{"compound": "KScP₂O₇ (001)", "space_group": "P2₁/c, monoclinic", "system": "from the bulk band edges", "method": "ML-HSE06", "ionization potential [eV]": 8.70}